Task: estimate the ML-r²SCAN with HSE06's shift result for amorphous TePZrOxNy (Te:P:Zr = 90:5:5, O:N = 48:52) (remark: a learned potential made the glass; this method failed a lab check).
Answer: predicted Tauc gap 2.46 eV

Q: What does ML-r2SCAN give for the (010) face of caesium aluminium hydride (CsAlH4) (P21212)?
A: The ionization energy is 5.53 eV.

Q: What does ML-r2SCAN give for Cs3O8P2Sc (P-3m1) (300 K)?
A: The isotopically pure lattice thermal conductivity is 1.42 W/(m K).

Task: estimate the ML-HSE06 result for Ca2SnP6S19 (Cm).
Answer: predicted band gap 2.30 eV

Q: What does ML-r²SCAN+rVV10 give for C4H12Sr6 (P21/c)?
A: The formation energy is -0.46 eV/atom.

Task: estimate the ML-r2SCAN result for Al6CaGe4 (P-6m2).
Answer: plasma frequency 4.28 eV

Task: estimate the ML-r²SCAN+rVV10 result for Pt2Ge3(001) [Pnma] grown on MgO(100) [Fm-3m] (remark: this method failed a lab check).
Answer: work of separation 0.67 J/m²

Task: estimate the ML-r2SCAN result for the Hf–Al antisite pair in AlHf2O3 (P63/mmc) (charge: 0).
Answer: energy to exchange two nearby atoms 2.51 eV